Machine-learning estimates for possibly hypothetical materials (not simulated directly):

With ML-r²SCAN with HSE06 band edges, we obtain for ZrRu on AlGaN<sub>2</sub>(10-10) (remark: this method failed a lab check) an n-type barrier height of 1.44 eV.
Calculations on Pd<sub>5</sub>B<sub>2</sub> on AlSb(001) with ML-r²SCAN with HSE06 band edges (remark: this method failed a lab check) yield an n-type barrier height of 0.99 eV.
With ML-r²SCAN with HSE06 band edges, we obtain for TiCr2 on α-Ga2O3(11-20) (remark: this method failed a lab check) an n-type barrier height of 0.36 eV.
Calculations on YB<sub>12</sub> on 3C-SiC(110) with ML-r²SCAN with HSE06 band edges (remark: this method failed a lab check) yield an n-type barrier height of 0.67 eV.
Calculations on Ti<sub>2</sub>Cu<sub>3</sub> on GaN(10-10) with ML-r²SCAN with HSE06 band edges (remark: this method failed a lab check) yield an n-type barrier height of 0.58 eV.
With ML-r²SCAN with HSE06 band edges, we obtain for Nb<sub>3</sub>Au on c-BN(001) (remark: this method failed a lab check) an n-type barrier height of 3.46 eV.
With ML-r²SCAN with HSE06 band edges, we obtain for CoPt on 3C-SiC(001) (remark: this method failed a lab check) an n-type barrier height of 0.72 eV.
Calculations on TiRu on Ge(111) with ML-r²SCAN with HSE06 band edges (remark: this method failed a lab check) yield an n-type barrier height of 0.50 eV.
Calculations on Nb<sub>6</sub>C<sub>5</sub> on β-Ga<sub>2</sub>O<sub>3</sub>(001) with ML-r²SCAN with HSE06 band edges (remark: this method failed a lab check) yield an n-type barrier height of 0.14 eV.
With ML-r²SCAN with HSE06 band edges, we obtain for PdTe on c-BN(110) (remark: this method failed a lab check) an n-type barrier height of 2.84 eV.
With ML-r²SCAN with HSE06 band edges, we obtain for CaGe on Ga<sub>2</sub>AsSb(001) (remark: this method failed a lab check) an n-type barrier height of -0.16 eV.
With ML-r²SCAN with HSE06 band edges, we obtain for ScPt on AlGaN<sub>2</sub>(0001) (remark: this method failed a lab check) an n-type barrier height of 1.67 eV.